# Machine-learning estimates for materials that may not exist (not simulated directly)

Calculations on Ce3SSe2 in Immm, no. 71 with ML-r²SCAN yield a Re(ε) at 633 nm of -2. Calculations on EuMoF6 in P3m1 with ML-r²SCAN+U yield a reflectivity at 633 nm of 5 %. Calculations on Ni3Pt2Sr in Cmcm, no. 63 with ML-r²SCAN yield a Re(ε) at 633 nm of -6. With ML-r²SCAN+rVV10, we obtain for Th2SSe in R-3m an atomization energy per atom of 6.5 eV per atom.